# Neural-network predictions for materials that may not exist

C10H12La2O16 [No. 14], N substituting for O (N(O)) | ML-r2SCAN+rVV10 with HSE06 band edges (remark: further charges may be stable) | (0/-1) CTL above the VBM 3.4 eV
Hf3SiO8 [No. 121], Al substituting for Hf (Al(Hf)) | ML-r2SCAN with HSE06 band edges (remark: further charges may be stable) | (0/-1) CTL above the VBM 1.0 eV